ML estimates

compound  symmetry  theory  interband ε2 (2 eV)
PbFeO3  Fd-3m  ML-r2SCAN meta-GGA  4.3
rhombohedral CaCu2Ni  R-3m  ML-r2SCAN meta-GGA  15
tetragonal CaGa2Ni2  I4/mmm  ML-r2SCAN meta-GGA  12
tetragonal CaGe3Ni  I4mm  ML-r2SCAN meta-GGA  21
hexagonal SeY2  P63/mmc  ML-r2SCAN meta-GGA  11
orthorhombic Ga5La3  Cmcm  ML-r2SCAN meta-GGA  21
Hf2MgZr3Co2Rh  Cm  ML-r2SCAN meta-GGA  24
orthorhombic HfMo4Nb  Pccn  ML-r2SCAN meta-GGA  29
Al3Cu2Ga4  P-1  ML-r2SCAN meta-GGA  33
orthorhombic Ni25Sr3Y2Zr2  Pmm2  ML-r2SCAN meta-GGA  21
tetragonal Ag2Mg4Sc5Ta3Zn  P4/mmm  ML-r2SCAN meta-GGA  20
tetragonal CCoSnY2  P4/mmm  ML-r2SCAN meta-GGA  16
orthorhombic CdSn2Sr  C222  ML-r2SCAN meta-GGA  22
cubic Cu5Ti  F-43m  ML-r2SCAN meta-GGA  23
monoclinic InLa2RuS  P21/m  ML-r2SCAN meta-GGA  15
trigonal CNb6O2  P-31m  ML-r2SCAN meta-GGA  26
orthorhombic GaPt2Rh2  Immm  ML-r2SCAN meta-GGA  27
orthorhombic ordered Ag2Te0.5Se0.5  Amm2  ML-r2SCAN meta-GGA  7
tetragonal Li4MnN2  I41/amd  ML-r2SCAN meta-GGA  3.9
tetragonal Ru4Ti5Zn  P4/mmm  ML-r2SCAN meta-GGA  34
orthorhombic Ni3Pt3Si7  Amm2  ML-r2SCAN meta-GGA  17
tetragonal AsPt2SnSr  P4/nmm  ML-r2SCAN meta-GGA  13
tetragonal AuIn3Y  I4mm  ML-r2SCAN meta-GGA  30
orthorhombic Al5Ca8Pt12Y6  I212121  ML-r2SCAN meta-GGA  14